Calculated results with some random noise added

compound & symmetry & case & theory & remark & pair binding energy (Ca_Hf(-2) + N_O(+3) → Ca_Hf–N_O(+1)) [eV] \\
\hline
monoclinic HfO2 & P21/c & Ca occupying one Hf site next to substitutional N on the O site & approximate HSE06 & the host may rearrange around N_O(+3) & 2.56 \\